Estimates, from a fitted model

Table. ML-estimated thermal conductivity [W/(cm K)].
Hf3B8 (hafnium boride) (space group Pnma): 0.60
Sc1.8Y0.2Se3: 0.0177
Rb0.2K0.8Cl (rubidium potassium chloride): 0.0298
ErCa4Tl3O10: 0.0174
CeSbTe2O: 0.0073
KGd(SeO4)2: 0.0227
Al0.76In0.24As: 0.111
ScCuSiO: 0.209
HfCd4NiSe7 (hafnium cadmium nickel selenide): 0.0074
Na3Al3Si3Sn2Ge: 0.0213
Tl3SiP3H6Cl34: 0.0073
CeTe3P: 0.0094
Li8GeS6: 0.0301
O3TbY (space group Pnma): 0.0244
MnDy2O5 (manganese dysprosium oxide): 0.0304
Ca6Se5O: 0.0440
EuCl0.3F1.7 (space group Fm-3m): 0.0212
Nb4GeTe4: 0.0121
BaNd2Y2O7 (barium neodymium yttrium oxide): 0.0173
CeCoAs: 0.0264
AlVAs2 (aluminum vanadium arsenide): 0.079
Y2NiB8O16: 0.054
Sr1.94Cu0.06TiO3F2: 0.0230
ErScO3 (erbium scandium oxide): 0.0278
Zr0.2Ti0.8CoSb (zirconium titanium cobalt antimonide): 0.136
V3S3.95Se0.05: 0.0307
K0.96Na0.04LuS2O8: 0.0218
PtPdAs (platinum palladium arsenide): 0.093
Na4Y6Ge7O25: 0.0330
Al4SnS7 (aluminum tin sulfide): 0.0149
Ca-Yb-Bi compound Ca2YbBi2: 0.0164
CuCr6Sb2 (copper chromium antimonide): 0.0484